Machine-learning estimates for materials that may not exist (not simulated directly):

With ML-r2SCAN+rVV10, we obtain for amorphous Si68La18Hf14 oxide (remark: a learned potential made the glass) a ΔE_form of -3.22 eV atom⁻¹. With ML-r2SCAN+rVV10, we obtain for amorphous Ge19Ag75Te6 (remark: a learned potential made the glass) a ΔE_form of 0.13 eV atom⁻¹. Calculations on Ga₁₅Ge₂₆S₅₉ glass (at.%) with ML-r2SCAN+rVV10 (remark: a learned potential made the glass) yield a ΔE_form of -0.40 eV atom⁻¹. Calculations on WO₃–In₂O₃ glass (67.5 mol% WO₃, 32.5 mol% In₂O₃) with ML-r2SCAN+rVV10 (remark: a learned potential made the glass) yield a ΔE_form of -2.09 eV atom⁻¹. With ML-r2SCAN+rVV10, we obtain for amorphous Ga51Hf49 oxynitride with 45% N (remark: a learned potential made the glass) a ΔE_form of -2.09 eV atom⁻¹. With ML-r2SCAN meta-GGA, we obtain for Al₇₂Hf₁₁Ni₆B₁₁ glass (at.%) (remark: a learned potential made the glass) a ΔE_form of -0.08 eV atom⁻¹. With ML-r2SCAN+rVV10, we obtain for Si₀.₆₄B₀.₃₁Ba₀.₀₅O₁.₃₃N₀.₃₁ glass (remark: a learned potential made the glass) a ΔE_form of -2.46 eV atom⁻¹. With ML-r2SCAN meta-GGA, we obtain for Co₇₅Zr₁₇B₈ glass (at.%) (remark: a learned potential made the glass) a ΔE_form of -0.03 eV atom⁻¹.